Formula & Symmetry & Method & Interband ε$_2$ averaged over 800–2500 nm \\
\hline
actinium nickel carbide (Ac$_5$Ni$_3$C) & P6$_3$/mcm, #193 & ML-r²SCAN & 34.9 \\
Pd$_3$Ga$_2$Al intermetallic & P4/mmm, #123 & ML-r²SCAN & 10.2 \\
tungsten cobalt boride (WCo$_3$B$_2$) & R$\bar{3}$m, #166 & ML-r²SCAN & 45.7 \\
HfMn2NiAg26Au4 & P3m1 & ML-r²SCAN & 52.4 \\